Estimates for ideal, clean interfaces

{"formula": "KPrO2(10-14) covered by SnSb2Te4(0001)", "xc": "ML-estimated r2SCAN+rVV10", "work of separation [J/m²]": 0.4}
{"formula": "Nb3Si(110) covered by BaAg5(0001)", "xc": "ML-estimated r2SCAN+rVV10", "work of separation [J/m²]": 2.7}
{"formula": "hexagonal Co(10-10) covered by Ta2B(001)", "xc": "ML-estimated r2SCAN+rVV10", "work of separation [J/m²]": 4.8}
{"formula": "Nd2O2Se(0001) covered by NiGe(101)", "xc": "ML-estimated r2SCAN+rVV10", "remark": "this method failed a lab check: work of separation", "work of separation [J/m²]": 1.3}
{"formula": "TbAs(100) covered by Nb(110)", "xc": "ML-estimated r2SCAN+rVV10", "work of separation [J/m²]": 2.5}
{"formula": "SiO2(101) (P41212) covered by Nb3B2(110)", "xc": "ML-estimated r2SCAN+rVV10", "remark": "this method failed a lab check: work of separation", "work of separation [J/m²]": 2.9}
{"formula": "P21/m TaS3(10-1) on Pm-3n V3Sb(110)", "xc": "ML-estimated r2SCAN+rVV10", "work of separation [J/m²]": 3.9}
{"formula": "ferroelectric orthorhombic HfO2(100) covered by KAlF4(001)", "xc": "ML-estimated r2SCAN+rVV10", "work of separation [J/m²]": 0.3}
{"formula": "GaAs(110) covered by MoC(10-10)", "xc": "ML-estimated r2SCAN+rVV10", "remark": "this method failed a lab check: work of separation", "work of separation [J/m²]": 1.7}
{"formula": "HfS2(0001) covered by β-Co(110)", "xc": "ML-estimated r2SCAN+rVV10", "remark": "this method failed a lab check: work of separation", "work of separation [J/m²]": 1.2}
{"formula": "ZnRh2O4(111) covered by 4H SiC(10-10)", "xc": "ML-estimated r2SCAN+rVV10", "work of separation [J/m²]": 3.9}
{"formula": "NaN3(11-20) covered by BaH2(001)", "xc": "ML-estimated r2SCAN+rVV10", "work of separation [J/m²]": 0.5}
{"formula": "P6/mmm ThNi2(10-11) on P63/mmc TaS2(0001)", "xc": "ML-estimated r2SCAN+rVV10", "work of separation [J/m²]": 2.2}
{"formula": "P6322 Ni3N(11-21) on P4/mmm TaRu(101)", "xc": "ML-estimated r2SCAN+rVV10", "work of separation [J/m²]": 4.8}
{"formula": "TaP(103) covered by TiSi2(010) (Cmcm)", "xc": "ML-estimated r2SCAN+rVV10", "work of separation [J/m²]": 2.9}
{"formula": "BiOF(001) covered by ZrN(100)", "xc": "ML-estimated r2SCAN+rVV10", "remark": "this method failed a lab check: work of separation", "work of separation [J/m²]": 1.2}
{"formula": "Re(0001) covered by CoAl(110)", "xc": "ML-estimated r2SCAN+rVV10", "work of separation [J/m²]": 4.7}
{"formula": "Im-3m V(110) on P-62m Pt2Ge(11-21)", "xc": "ML-estimated r2SCAN+rVV10", "work of separation [J/m²]": 4.9}
{"formula": "TiSi2(010) (Fddd) covered by Al(100)", "xc": "ML-estimated r2SCAN+rVV10", "work of separation [J/m²]": 2.4}
{"formula": "MnTe(0001) covered by ZrTe2(0001)", "xc": "ML-estimated r2SCAN+rVV10", "remark": "this method failed a lab check: work of separation", "work of separation [J/m²]": 0.3}
{"formula": "GeSe(001) covered by GdAlO3(001)", "xc": "ML-estimated r2SCAN+rVV10", "work of separation [J/m²]": 0.6}
{"formula": "hexagonal CdSe(11-20) covered by Dy2O2Te(102)", "xc": "ML-estimated r2SCAN+rVV10", "work of separation [J/m²]": 0.5}
{"formula": "rhombohedral InSe(0001) covered by NdZn(100)", "xc": "ML-estimated r2SCAN+rVV10", "remark": "this method failed a lab check: work of separation", "work of separation [J/m²]": 1.8}
{"formula": "In(001) covered by Ir3Si(001)", "xc": "ML-estimated r2SCAN+rVV10", "work of separation [J/m²]": 3.3}